Surrogate-model predictions for possibly hypothetical materials

When tetragonal Au2BeSiSe4 (space group I-4, No. 82) is calculated with ML-hybrid DFT (HSE06), the predicted band gap is 1.28 eV.
We ran ML-hybrid DFT (HSE06) on C11H8FNO (space group P-1) and found that its predicted band gap is 3.60 eV.
We ran ML-G0W0 with spin-orbit coupling on orthorhombic GaCaSb (space group Pnma, No. 62) and found that its predicted band gap is 0.29 eV.
When trigonal Ta18CrLi17O36 (space group P-3m1, No. 164) is calculated with ML-HSEsol, the predicted band gap is 1.70 eV.
When walstromite (Ca2BaSi3O9) is calculated with ML-DD-RSH-CAM with spin-orbit coupling, the predicted band gap is 8.77 eV.
We ran ML-hybrid DFT (HSE06) on Li2HoScTe4 (space group P3m1) (remark: 4f levels left out) and found that its predicted band gap is 1.43 eV.
When Be2Cd5Zn2Te3Se6 (space group P-1) is calculated with ML-G0W0@HSE06 with spin-orbit coupling, the predicted band gap is 2.27 eV.
We ran ML-hybrid DFT (HSE06) on orthorhombic CoLa4O8 (space group Cmmm, No. 65) and found that its predicted band gap is 2.49 eV.
We ran ML-G0W0 with spin-orbit coupling on hexagonal Ga3Sb2As5Se5 (space group P63/m, No. 176) and found that its predicted band gap is 1.48 eV.
When orthorhombic In2Li6S3O15 (space group Pbcm, No. 57) is calculated with ML-GW (G0W0@r²SCAN), the predicted band gap is 7.15 eV.
We ran ML-hybrid DFT (HSE06) on rhombohedral Ni2Bi3Sb7 (space group R32, No. 155) and found that its predicted band gap is 0.00 eV.
We ran ML-hybrid DFT (HSE06) on cubic CaFrH3 (space group Pm-3m, No. 221) and found that its predicted band gap is 4.02 eV.
When orthorhombic SrGeSe2 (space group Pmc21, No. 26) is calculated with ML-GW (G0W0@r²SCAN), the predicted band gap is 1.39 eV.
We ran ML-DD-r²SCANH with spin-orbit coupling on CsCu3TiTe4 (space group P21/m) and found that its predicted band gap is 1.57 eV.
We ran ML-hybrid DFT (HSE06) on rhombohedral GaHgPS (space group R-3m, No. 166) and found that its predicted band gap is 1.30 eV.
When orthorhombic PaUNpZrS7 (space group Pca21, No. 29) is calculated with ML-hybrid DFT (HSE06), the predicted band gap is 0.44 eV.
We ran ML-hybrid DFT (HSE06) on trigonal Ta7IrHf4Mg6Tl6O36 (space group P3m1, No. 156) and found that its predicted band gap is 2.88 eV.
When triclinic As18H16S22 (space group P-1, No. 2) is calculated with ML-DD-r²SCANH with spin-orbit coupling, the predicted band gap is 3.32 eV.
We ran ML-hybrid DFT (HSE06) on triclinic PdSmO3 (space group P-1, No. 2) (remark: 4f levels left out) and found that its predicted band gap is 1.92 eV.
We ran ML-hybrid DFT (HSE06) on triclinic C11H11Br2NO5 (space group P-1, No. 2) and found that its predicted band gap is 3.52 eV.
We ran ML-HSEsol on monoclinic RuCd3Hg8Te8Se4 (space group P2/c, No. 13) and found that its predicted band gap is 0.15 eV.
When tetragonal RuBi14O24 (space group I-4, No. 82) is calculated with ML-G0W0 with spin-orbit coupling, the predicted band gap is 1.82 eV.
When monoclinic InRbI4 (space group C2/m, No. 12) is calculated with ML-hybrid DFT (HSE06), the predicted band gap is 2.81 eV.
When monoclinic lanthanum fluoride molybdate (LaMoO4F) (space group C2/m, No. 12) is calculated with ML-hybrid DFT (HSE06), the predicted band gap is 5.43 eV.
When trigonal TaUKS6 (space group P312, No. 149) is calculated with ML-DD-RSH-CAM with spin-orbit coupling, the predicted band gap is 2.10 eV.
We ran ML-hybrid DFT (HSE06) on Sc2S9 (space group C2/c) and found that its predicted band gap is 2.21 eV.
When NiSi12H12 (space group C2/c) is calculated with ML-hybrid DFT (HSE06), the predicted band gap is 1.77 eV.
We ran ML-hybrid DFT (HSE06) on cubic CrNa6H8 (space group Fm-3m, No. 225) and found that its predicted band gap is 0.00 eV.
We ran ML-hybrid DFT (HSE06) on orthorhombic Ti3Al3Ga4Zn3N13 (space group C2221, No. 20) and found that its predicted band gap is 3.54 eV.
When NdYI3 (space group C2/m) is calculated with ML-hybrid DFT (HSE06) (remark: 4f levels left out), the predicted band gap is 0.79 eV.
We ran ML-hybrid DFT (HSE06) on rhombohedral B31RuO48 (space group R3, No. 146) and found that its predicted band gap is 3.09 eV.
We ran ML-hybrid DFT (HSE06) on rhombohedral MgPrSrAsO6 (space group R3, No. 146) (remark: 4f levels left out) and found that its predicted band gap is 5.25 eV.